# ML estimates for materials that may not exist

Within ML-r²SCAN, WLi3O4F (space group Pnma) is found to have a hole effective mass mp* of 4.7 m₀. Within an ML model of a dielectric-dependent hybrid + spin-orbit coupling, the BaZrO3/Sr0.5Pb0.5Zr0.25Hf0.75O3 heterojunction, strained to SrZr0.75Sn0.25O3 (001) (remark: this method failed a lab check) is found to have a valence band offset ΔEv (positive if lower in Sr0.5Pb0.5Zr0.25Hf0.75O3) of -1.14 eV.